Approximate values from a learned model for possibly hypothetical materials (not first-principles results).

Calculations on 1L-PbI2 contacted by ZrSiSe with ML-r2SCAN+rVV10 with HSE06 band edges (remark: this method failed a lab check) yield a φBn of 0.7 eV.

Calculations on monolayer BiOBr on ZrN(100) with ML-r2SCAN+rVV10 with HSE06 band edges (remark: this method failed a lab check) yield a φBn of -0.9 eV.

With ML-r2SCAN+rVV10 with HSE06 band edges, we obtain for 1L-HfS2 contacted by Ru (10-10) (remark: this method failed a lab check) a φBn of 0.6 eV.

With ML-r2SCAN+rVV10 with HSE06 band edges, we obtain for monolayer BiOCl on VN(100) (remark: this method failed a lab check) a φBn of -0.4 eV.

With ML-r2SCAN+rVV10 with HSE06 band edges, we obtain for 1L-MoTe2 contacted by Pd (110) (remark: this method failed a lab check) a φBn of 0.9 eV.

Calculations on 1L-SnSe contacted by Rh (111) with ML-r2SCAN+rVV10 with HSE06 band edges (remark: this method failed a lab check) yield a φBn of 0.6 eV.

With ML-r2SCAN+rVV10 with HSE06 band edges, we obtain for 1L-PtS2 contacted by TiSe2 (remark: this method failed a lab check) a φBn of 1.2 eV.

Calculations on 1L-SnSe2 contacted by Mg (0001) with ML-r2SCAN+rVV10 with HSE06 band edges (remark: this method failed a lab check) yield a φBn of 0.1 eV.

With ML-r2SCAN+rVV10 with HSE06 band edges, we obtain for monolayer antimonene on Mg(10-10) (remark: this method failed a lab check) a φBn of 0.7 eV.

With ML-r2SCAN+rVV10 with HSE06 band edges, we obtain for 1L-WSi2N4 contacted by TiC (100) (remark: this method failed a lab check) a φBn of 1.4 eV.

Calculations on 1L-WS2 contacted by Td-MoTe2 with ML-r2SCAN+rVV10 with HSE06 band edges (remark: this method failed a lab check) yield a φBn of 0.9 eV.

With ML-r2SCAN+rVV10 with HSE06 band edges, we obtain for 1L-MoSSe (S side down) contacted by graphite (remark: this method failed a lab check) a φBn of 0.2 eV.

Calculations on 1L-HfSe2 contacted by Al (100) with ML-r2SCAN+rVV10 with HSE06 band edges (remark: this method failed a lab check) yield a φBn of 0.3 eV.

With ML-r2SCAN+rVV10 with HSE06 band edges, we obtain for monolayer GeSe on Ni(111) (remark: this method failed a lab check) a φBn of 0.9 eV.

Calculations on monolayer SnSe2 on HfSiS with ML-r2SCAN+rVV10 with HSE06 band edges (remark: this method failed a lab check) yield a φBn of 0.2 eV.

With ML-r2SCAN+rVV10 with HSE06 band edges, we obtain for 1L-PtSe2 contacted by NbN (100) (remark: this method failed a lab check) a φBn of 0.7 eV.

Calculations on monolayer ZrSe3 on NbC(100) with ML-r2SCAN+rVV10 with HSE06 band edges (remark: this method failed a lab check) yield a φBn of 0.4 eV.

With ML-r2SCAN+rVV10 with HSE06 band edges, we obtain for 1L-SnO contacted by AuAl2 (111) (remark: this method failed a lab check) a φBn of 1.6 eV.

Calculations on monolayer ZrS3 on Pt(100) with ML-r2SCAN+rVV10 with HSE06 band edges (remark: this method failed a lab check) yield a φBn of 0.4 eV.

Calculations on 1L-WSe2 contacted by TiSe2 with ML-r2SCAN+rVV10 with HSE06 band edges (remark: this method failed a lab check) yield a φBn of 1.8 eV.

Calculations on monolayer HfS2 on ZrC(100) with ML-r2SCAN+rVV10 with HSE06 band edges (remark: this method failed a lab check) yield a φBn of 0.2 eV.

With ML-r2SCAN+rVV10 with HSE06 band edges, we obtain for 1L-BiOBr contacted by TiC (100) (remark: this method failed a lab check) a φBn of -0.2 eV.

With ML-r2SCAN+rVV10 with HSE06 band edges, we obtain for 1L-WSe2 contacted by Cu (100) (remark: this method failed a lab check) a φBn of 0.7 eV.

With ML-r2SCAN+rVV10 with HSE06 band edges, we obtain for 1L-SnS contacted by Ru (11-20) (remark: this method failed a lab check) a φBn of 0.7 eV.